Estimated by a model fitted to DFT

When a complex of Sr on the Ga sublattice and a single As atom replacing Ga at nearest-neighbour separation in zinc-blende GaSb is calculated with ML-HSE06 (remark: shallow levels aren't counted), the position of the 0/-1 level above the VBM is 0.56 eV.

When a nearest-neighbor pair of a K atom at an interstitial site and substitutional N on the F sublattice in fluorite CaF2 is calculated with ML-HSE06 (remark: shallow levels aren't counted), the transition level for +2/+1 relative to the VBM is 2.54 eV.

When Li on the Hf sublattice directly beside Ta substituting for Hf in polar orthorhombic HfO2 is calculated with surrogate HSE06 (remark: shallow levels aren't counted), the ε(-2/-3) referenced to the valence band edge is 5.24 eV.

We ran estimated HSE06 on a single Cu interstitial in the first coordination shell of a single Ca atom replacing Sn in rutile SnO2 (remark: shallow levels aren't counted) and found that its +2/+1 level relative to the VBM is 0.08 eV.